# Approximate values from a learned model for known or invented materials (not first-principles results)

ML-LDA predicts that intermetallic Ni$_{5}$Ga$_{8}$ in No. 217 has an electronic density of states at the Fermi level N(E$_{F}$) of 0.275 per eV per atom.